Estimated by a model fitted to DFT

crystal & space group & case & theory & remark & (2+/3+) CTL above the VBM [eV] \\
\hline
anatase TiO2 & I41/amd & Fe on Ti's site next to interstitial Fe & ML-HSE06 & shallow levels aren't counted & 0.99 \\